Q: What does ML-r2SCAN with HSE06's shift give for amorphous ZrO2-ZnO-Sc2O3 (26.9 mol% ZnO and 7.5 mol% Sc2O3, balance ZrO2) (remark: a learned potential made the glass; this method failed a lab check)?
A: The estimated optical band gap (Tauc) is 5.06 eV.

Task: estimate the ML-r2SCAN+rVV10 with HSE06 band edges result for a cubic CoGa(110) contact to trigonal B2O3(01-11) (remark: this method failed a lab check).
Answer: electron barrier height 3.45 eV

Task: estimate the ML-r²SCAN result for Cs3ZrF7 (Cm).
Answer: electron band mass 0.61 m0

Q: What does ML-HSE06 give for the (131) surface of NaFeV2O7 (P-1) (from the bulk band edges)?
A: The ionization potential is 8.50 eV.

Task: estimate the ML-r²SCAN result for a dilute W solute in Ti (P63/mmc).
Answer: impurity solution energy relative to its pure element 0.75 eV

Task: estimate the ML-r2SCAN+rVV10 result for Tl2BiInI6 (P-1).
Answer: electron band mass 0.37 m0

Q: What does ML-r2SCAN+rVV10 give for PtIn2GeS5 (P4/nmm)?
A: The bare plasma frequency ωpl is 1.32 eV.

Q: What does ML-r²SCAN give for the nickel–cobalt anti-site defect pair in SrNiCoSn2 (P4/nmm) (charge: 0)?
A: The defect formation energy E_form of a closely spaced antisite pair is 0.15 eV.

Q: What does ML-r2SCAN+rVV10 with HSE06 band edges give for the cubic RbBr(100)/cubic LaP(100) heterointerface?
A: The valence band offset (RbBr relative to LaP) is -3.48 eV.

Task: estimate the ML-r²SCAN result for a dilute Pt impurity in Nb.
Answer: impurity solution energy relative to its pure element -1.91 eV

Q: What does ML-r²SCAN give for LiDyNbWBrO7 (P-1)?
A: The average lattice thermal conductivity κL at 300 K without isotope scattering (Boltzmann transport equation, r2SCAN) is 1.62 W/m·K.

Task: estimate the ML-RPBE result for the (011) surface of ThRb2P2 (Pnma).
Answer: DFT (RPBE) adsorption energy for N* 0.12 eV

Task: estimate the ML-HSE06 with spin–orbit coupling result for the AlAsP (P fraction 0.6875)/InGaSb (In fraction 0.1875) interface grown on GaSb(001) (remark: this method failed a lab check).
Answer: conduction band offset (In0.1875Ga0.8125Sb relative to AlAs0.3125P0.6875) 0.38 eV

Q: What does ML-r2SCAN+rVV10 give for neutral V_Te in ordered ZnTe0.25Se0.75 (P-43m) (tellurium-rich environment)?
A: The formation energy E_f is 3.43 eV.

Q: What does ML-r²SCAN give for BaMg3Sn4O12 (P-4)?
A: The estimated electronic band gap is 2.82 eV.

Task: estimate the ML-r2SCAN with hybrid band edges result for an a-TiO1.71N0.19/4H-SiC stack (remark: a learned potential made the glass; this method failed a lab check).
Answer: conduction band offset (Ti1O1.71N0.19 relative to 4H-SiC) -0.64 eV

Task: estimate the ML-r²SCAN result for CoAsP (Pbca).
Answer: estimated electronic band gap 0.40 eV

Q: What does ML-r²SCAN give for K2In3Tl (Pmma)?
A: The elastic shear modulus is 12.7 GPa.

Task: estimate the ML-r²SCAN result for the (001) surface of RhCu3 (I4/mmm).
Answer: E_vac − EF 4.61 eV

Task: estimate the ML-HSE06 result for Cd_Tl in TlCuCdGeSe4 (I-4) (remark: further charges may be stable).
Answer: (+/0) CTL above the VBM 0.98 eV

Q: What does ML-r²SCAN give for ScIrPtSn (F-43m)?
A: The formation energy is -0.77 eV/atom.

Q: What does ML-r²SCAN give for Nd3AlO6 (R-3m)?
A: The compression modulus is 152 GPa.

Task: estimate the ML-r²SCAN result for the tungsten–vanadium anti-site defect pair in ordered VMo1.2W1.8 (R3m) (charge: 0).
Answer: defect formation energy E_form of a closely spaced antisite pair -0.08 eV

Q: What does ML-r2SCAN+rVV10 give for the (103) surface of TiSiGa2 (P4/mmm)?
A: The E_vac − EF is 4.31 eV.

Q: What does ML-r²SCAN give for a dilute Al impurity in bcc Ta?
A: The impurity solution energy relative to its pure element is -0.41 eV.

Task: estimate the ML-r²SCAN result for descloizite (PbZnVO4(OH)).
Answer: elastic shear modulus 33.8 GPa

Task: estimate the ML-r2SCAN+rVV10 result for the (0001) surface of Ba2PdSn (R3m).
Answer: E_surf 0.25 J m⁻²

Q: What does ML-r²SCAN give for a-SiO2/HoO_x/a-HfO2 (remark: a learned potential made the glass; this method failed a lab check; the HfO2 is largely crystalline)?
A: The threshold voltage shift is -0.340 V.

Q: What does ML-HSE06 give for orthorhombic antiperovskite Ca3PN?
A: The high-frequency dielectric constant is 6.57.

Q: What does ML-RPBE give for the (11-23) surface of ScNi2Cu3 (P6/mmm)?
A: The RPBE-calculated adsorption energy E_ads for CO is -1.66 eV.

Q: What does ML-r²SCAN give for the (001) surface of ZrNb2Al4 (I4/mmm)?
A: The E_surf is 2.17 J m⁻².

Q: What does ML-r²SCAN give for Fe7Al (Fm-3m)?
A: The elastic shear modulus is 68 GPa.